We used a machine-learned model to estimate what the named method would give for every value below; these are not calculations or measurements. Some random noise has been added.

With exchange and correlation described by estimated HSE06 hybrid DFT, the Eb (neutral pair from neutral constituents, positive = bound) for fluorine on a lattice site adjacent to interstitial lithium (F_Ge–Li_i) in Ge is 1.7 eV.
The estimated HSE06 hybrid DFT functional places the binding energy for neutral pair from neutral constituents (positive if bound) for In on Ge's site next to In on Ge's site in zinc-blende SiGe (F-43m, an ordered alloy) at 0.5 eV.
In the estimated HSE06 hybrid DFT description of a substitutional Zr impurity next to a substitutional Ag impurity in Ge, the binding energy (positive if they attract) (between neutral defects) is 1.37 eV.
Within the estimated HSE06 hybrid DFT approximation, the association energy for neutral pair from neutral constituents (energy released on pairing) for Ta in an interstitial position next to Au in an interstitial position in zinc-blende Si0.5Ge0.5 (an ordered alloy) takes the value 1.0 eV.
The estimated HSE06 hybrid DFT interstitial-to-cluster binding energy for O at an interstitial site held at a vacancy whose nearest neighbours include two N in diamond cubic silicon (Fd-3m) (remark: all defects neutral) is 2.6 eV.
Modelling a Ga–Au defect pair (Ga_{Ge}–Au_{i}) in diamond-cubic Ge with estimated HSE06 hybrid DFT, one finds that the E_b (neutral defects, energy cost of separating the pair) is about 0.7 eV.
Estimated HSE06 hybrid DFT binding energy (positive if they attract) (between neutral defects) for a tantalum–zirconium defect pair (Ta_Ge–Zr_Si) in zinc-blende Si₀.₅Ge₀.₅ (atomically ordered alloy): about 1.93 eV.
The interstitial detachment energy (cost of moving the added interstitial far from the cluster, all species neutral) obtained with estimated HSE06 hybrid DFT for an interstitial Cl atom added to a dopant-vacancy complex of composition Ga2V in Ge (germanium) is 3.85 eV.
Here the pair binding energy (positive means attraction) for neutral pair from neutral constituents for a Ru_Ge-Hf_i pair in diamond-cubic Ge (Fd-3m) is given by estimated HSE06 hybrid DFT as about 2.30 eV.
Using estimated HSE06 hybrid DFT, we find that the Eb (neutral pair from neutral constituents, energy released on pairing) for Ba on Ge's site next to Si on Ge's site in diamond-cubic Ge (Fd-3m) is about 0.4 eV.
